Estimated by a model fitted to DFT

film of cubic ScPt(110) on tetragonal LiOH(001) by ML-r²SCAN+rVV10 (remark: this method failed a lab check: work of separation) → W_sep 0.85 J m-2
Pm-3m LaPb3(111) on C2/m Ni3Sn4(001) by ML-r²SCAN+rVV10 → W_sep 1.46 J m-2
Cmcm YGe(010) on Ibam Ba2ZnBi2(110) by ML-r²SCAN+rVV10 (remark: this method failed a lab check: work of separation) → W_sep 0.77 J m-2
film of hexagonal AlN(10-10) on orthorhombic Sb2S3(101) by ML-r²SCAN+rVV10 → W_sep 1.04 J m-2
Fm-3m K2S(111) on R-3c Ga2O3(0001) by ML-r²SCAN+rVV10 → W_sep 1.5 J m-2
film of tetragonal Hf2Ge(112) on rhombohedral RbHoSe2(10-14) by ML-r²SCAN+rVV10 (remark: this method failed a lab check: work of separation) → W_sep 1.28 J m-2
interface between Ir(111) and LiF(001) by ML-r²SCAN+rVV10 (remark: this method failed a lab check: a work of adhesion's change between two substrates) → W_sep 0.47 J m-2
film of orthorhombic Cu2SnTe3(101) on rhombohedral YOF(01-12) by ML-r²SCAN+rVV10 (remark: this method failed a lab check: work of separation) → W_sep 0.46 J m-2
Pm-3m VRh3(110) on F-43m CdS(110) by ML-r²SCAN+rVV10 (remark: this method failed a lab check: work of separation) → W_sep 2.04 J m-2
P-31m Ta2N(0001) on I-42d CuInTe2(001) by ML-r²SCAN+rVV10 (remark: this method failed a lab check: work of separation) → W_sep 2.61 J m-2
film of orthorhombic NiGe(001) on hexagonal Hf(10-10) by ML-r²SCAN+rVV10 → W_sep 3.77 J m-2
film of tetragonal Ba2HfS4(110) on tetragonal CuInSe2(101) by ML-r²SCAN+rVV10 → W_sep 0.73 J m-2
film of monoclinic Sr2B2O5(001) on orthorhombic LiC(101) by ML-r²SCAN+rVV10 → W_sep 0.89 J m-2
Os(0001) on K-ended KMgF3(001) (cubic perovskite structure) by ML-r²SCAN+rVV10 (remark: this method failed a lab check: a work of adhesion's change between two substrates) → W_sep 0.35 J m-2
film of hexagonal Zr5Al3C(10-10) on tetragonal WSi2(101) by ML-r²SCAN+rVV10 → W_sep 3.3 J m-2
film of tetragonal Mo5Ge3(101) on hexagonal SrAg5(10-10) by ML-r²SCAN+rVV10 → W_sep 2.07 J m-2
I4/mcm Mo5Si3(110) on P4/nmm Ta2Se(001) by ML-r²SCAN+rVV10 → W_sep 1.18 J m-2
film of hexagonal Cr2AlC(0001) on cubic PaAs(100) by ML-r²SCAN+rVV10 → W_sep 3.63 J m-2
film of orthorhombic RuP2(001) on orthorhombic Ag2SO4(001) by ML-r²SCAN+rVV10 → W_sep 1.45 J m-2
film of cubic TaC(100) on tetragonal Ti2N(210) by ML-r²SCAN+rVV10 → W_sep 3.35 J m-2
film of tetragonal LaOF(101) on cubic Mg2Sn(111) by ML-r²SCAN+rVV10 → W_sep 0.9 J m-2
film of rhombohedral CaMgC2O6(10-11) on orthorhombic PbO(100) by ML-r²SCAN+rVV10 → W_sep 0.37 J m-2
film of orthorhombic HfGe2(021) on cubic ScAl3(110) by ML-r²SCAN+rVV10 → W_sep 2.47 J m-2
P63/mmc Zr3Al3C5(0001) on Pm-3m Cu3Au(111) by ML-r²SCAN+rVV10 → W_sep 2.69 J m-2
film of orthorhombic PbZrO3(100) on tetragonal InGaAs2(100) [zincblende (110)] by ML-r²SCAN+rVV10 → W_sep 0.75 J m-2
film of cubic MgPd(111) on cubic ZrB12(100) by ML-r²SCAN+rVV10 → W_sep 2.81 J m-2
Cc Cu2GeS3(010) on P21/m ZrSe3(001) by ML-r²SCAN+rVV10 → W_sep 0.39 J m-2
film of tetragonal TaO2(100) on tetragonal SrNb4O6(001) by ML-r²SCAN+rVV10 → W_sep 1.27 J m-2
Fd-3m C(111) on R-3m NiCl2(0001) by ML-r²SCAN+rVV10 → W_sep 0.46 J m-2
film of cubic ScPd3(110) on monoclinic Pt5Se4(001) by ML-r²SCAN+rVV10 → W_sep 2.02 J m-2
film of cubic ZnSe(110) on cubic Li2O(111) by ML-r²SCAN+rVV10 → W_sep 0.27 J m-2
Cmcm CaAg(010) on Fm-3m TiN(100) by ML-r²SCAN+rVV10 → W_sep 1.07 J m-2